Predictions of a model fitted to DFT for materials that may not exist.

## trigonal Cd1 Mg2 Po2 Te1 (P3m1, No. 156), (11-20) face
ML-r²SCAN+rVV10 results
ionisation energy: 5.47 eV